## La2NiSb2 in P63/mmc
ML-r²SCAN+rVV10 results
width of hyperbolic range: 0.000 eV

## Hf3V8Ir in R3m
ML-r2SCAN results
width of hyperbolic range: 0.000 eV

## RhCaPt2Al2 in P-3m1
ML-r2SCAN results
width of hyperbolic range: 0.000 eV

## Y2PtSn in P4/mmm
ML-r²SCAN+rVV10 results
width of hyperbolic range: 0.000 eV

## HfRh4Al5 in P4/mmm
ML-r2SCAN results
width of hyperbolic range: 0.000 eV

## Th4CuAs in P-62m
ML-r2SCAN results
width of hyperbolic range: 0.000 eV

## Sc3GaAg2 in P4/mmm
ML-r2SCAN results
width of hyperbolic range: 0.000 eV

## TiWIr6 in P4/mmm
ML-r2SCAN results
width of hyperbolic range: 0.000 eV

## Sr2Ir2ZnPd in P4mm
ML-r2SCAN results
width of hyperbolic range: 0.000 eV

## Ta2Ni6Pt in C2/m
ML-r2SCAN results
width of hyperbolic range: 0.000 eV

## CaZn5NiAgPd in I-4m2
ML-r2SCAN results
width of hyperbolic range: 0.000 eV

## CuNiS2 in P-4m2
ML-r²SCAN+rVV10 results
width of hyperbolic range: 0.000 eV

## La2MgSi2 in P4/mbm
ML-r2SCAN results
width of hyperbolic range: 0.000 eV

## La4Rh2Au5 in P2/m
ML-r2SCAN results
width of hyperbolic range: 0.000 eV

## Sr15Mg2Ga20Ru3 in R-3m
ML-r2SCAN results
width of hyperbolic range: 0.000 eV

## Ca10Cu2Ir3Os2Pd3 in P42/m
ML-r2SCAN results
width of hyperbolic range: 0.000 eV

## Y8NSe4S3 in R-3m
ML-r2SCAN results
width of hyperbolic range: 0.001 eV

## Ag10BeGa6 in P-31m
ML-r2SCAN results
width of hyperbolic range: 0.000 eV

## Ti6TaAl5 in Cmmm
ML-r2SCAN results
width of hyperbolic range: 0.000 eV

## Zr2Pd2Ag2GaAl in P-4m2
ML-r2SCAN results
width of hyperbolic range: 0.000 eV

## Ca3Ga2Zn7 in R-3m
ML-r2SCAN results
width of hyperbolic range: 0.000 eV

## ScNiRh4 in Cmcm
ML-r2SCAN results
width of hyperbolic range: 0.000 eV

## H3Pt5 in P4/mmm
ML-r2SCAN results
width of hyperbolic range: 0.000 eV

## Ga2Ni31Bi2As2Ir5 in I4mm
ML-r2SCAN results
width of hyperbolic range: 0.000 eV

## Fe4AlNiSi2 in P-31m
ML-r2SCAN results
width of hyperbolic range: 0.000 eV

## Pd2RhAu3Zn4 in P-4m2
ML-r2SCAN results
width of hyperbolic range: 0.000 eV

## SrPt2As2 in I4/mmm
ML-r2SCAN results
width of hyperbolic range: 0.000 eV

## Ti5Mn in Cmmm
ML-r2SCAN results
width of hyperbolic range: 0.000 eV

## PaSc4Rh5 in P4/mmm
ML-r2SCAN results
width of hyperbolic range: 0.000 eV

## Pt4Cu5Ag in Pmmm
ML-r2SCAN results
width of hyperbolic range: 0.000 eV

## La3Ta8Ge in R3m
ML-r2SCAN results
width of hyperbolic range: 0.000 eV

## Mn6AlP4 in P-6m2
ML-r2SCAN results
width of hyperbolic range: 0.000 eV